README: all listed values are machine-learned estimates of what the stated method would give and should not be cited as calculations or measurements. Some random noise has been added.

Entry for substitutional Se on the Si site at an interface site in the amorphous B0.9Hf0.1O1.55/Si(001) stack (remark: an idealized interface; a learned potential made the glass): estimated r2SCAN dopant segregation energy (best interface site relative to the semiconductor interior, negative if the interface is preferred) = -1.1 eV.
What does estimated HSE06 give for the binding energy (drop in energy from two distant neutral defects to one neutral pair) of a single Cu atom replacing Ge and the B_Ge substitutional defect on neighbouring sites in SiGe (F-43m)? 0.35 eV.
The estimated HSE06 functional places the total association energy (energy released when the vacancy and all dopants come together, all species neutral) for the vacancy-dopant cluster SeInV in Si at 4.5 eV.
Q: What is the estimated r2SCAN segregation energy (final minus initial energy as the dopant leaves the semiconductor interior for the best interface site) for substitutional Mg on the Si site in the interfacial region of amorphous La0.9Ga0.1O1.5/SiGe(001) (remark: an idealized interface; a learned potential made the glass)? A: about -0.7 eV.
The interfacial work of separation (both surfaces relaxed, impurity retained by the one that binds it more strongly) obtained with estimated r2SCAN+rVV10 for Sn(100)/TaN(10-11) (ε-TaN structure) with 7.2e14 atoms/cm² of Ti between film and substrate (remark: this method has passed no lab check, and failed one on pairs that react) is 3.05 J/m2.
The estimated r2SCAN+rVV10 prediction for the work of separation after relaxation of a film of Ru(0001) on Si-ended X1 oxyorthosilicate-type La2SiO5(010) with O impurities at 8.1e14 cm⁻² at the interface (remark: this method failed a lab check: a work of adhesion's change between two substrates) is 0.70 J/m².
The estimated r2SCAN data give the interface segregation energy (referenced to the dopant inside the semiconductor, negative if the best interface site attracts it) for N at a site normally held by Si at the Si(001) face beneath a layer of NbGe2 (remark: an idealized interface) as -2.48 eV.
In estimated r2SCAN, the best-site segregation energy (interface minus semiconductor interior) associated with the Pt_i defect sitting between the NiB film and the Si(001) surface (remark: an idealized interface) is about -2.1 eV.
As for Zn(0001) on antifluorite-type Li2O(110) with 8.5 B atoms per square nanometre trapped beneath the film (remark: not checked against measurements), the work of separation after relaxation with estimated r2SCAN comes out at 0.7 J/m2.
Within the estimated r2SCAN approximation, the segregation energy (energy change on moving the dopant from inside the semiconductor to its most stable interface site) for a single Sn atom replacing Si placed at the Cr3Si-on-Si(110) interface (remark: an idealized interface) takes the value -0.48 eV.
In the estimated HSE06 description of an interstitial Al atom added to a cluster of two N substituted next to a vacancy in Si (Fd-3m) (remark: all defects neutral), the stepwise interstitial binding energy is about 3.7 eV.
Estimated r2SCAN puts the film-substrate work of separation (including relaxation, with the impurity remaining on the surface where it is more stable) for the Au(001)/rutile-type IrO2(100) stack with O at an areal density of 9.4 nm^-2 between the layers (remark: not checked against measurements) at 1.3 J/m2.
Within estimated r2SCAN, the separation energy per unit area (after relaxation, impurity kept on the side that minimizes the energy) for the interface between Au(111) and B-ended TiB2(0001) (aluminium diboride structure) containing 5.4 atoms of O per square nanometre (remark: not checked against measurements) comes to 0.62 J/m2.
According to estimated HSE06, the neutral complex binding energy for interstitial Mn as a nearest neighbour of one Al atom in an interstitial position in GaAs (F-43m) equals 1.3 eV.
We consider an overlayer of NiAl(110) on olivine-type BeAl2O4(100) with Cl impurities at 4.1e14 cm⁻² at the buried interface (remark: this method failed a lab check: a work of adhesion's change between two substrates), for which the estimated r2SCAN+rVV10 impurity-modified work of separation is 0.7 J/m2.
When one Au atom in place of a host Si atom immediately neighbouring a single Ge atom replacing Si in silicon is treated with estimated HSE06, the pair dissociation energy (energy needed to split the neutral pair into isolated neutral defects) is 0.01 eV.
At the estimated HSE06 level, the association energy (energy released on pairing, with all species neutral) for InGaAs2 (P-4m2) with an extra F atom between lattice sites sitting right next to Ru on the Ga sublattice is 1.3 eV.
Our estimated HSE06 estimate of the attachment energy (one extra neutral interstitial joining a neutral cluster, positive if bound) for a single Cl interstitial attached to a vacancy decorated with three S on adjacent substitutional sites in silicon is 4.2 eV.
